{"compound": "TlCeSe2", "space_group": "R-3m", "system": "thallium-on-selenium antisite", "method": "ML-r²SCAN with HSE06 band edges", "remark": "further charges may be stable", "transition level ε(0/1+) measured from the VBM [eV]": 1.05}
{"compound": "Sc2Se3", "space_group": "Fddd", "system": "substitutional tin on the scandium site", "method": "ML-r²SCAN with HSE06 band edges", "remark": "further charges may be stable", "transition level ε(0/1+) measured from the VBM [eV]": 1.07}